formula; space group; functional; refractive index at 589 nm
Y2S3; R-3c; ML-r2SCAN shifted to the HSE06 gap; 2.46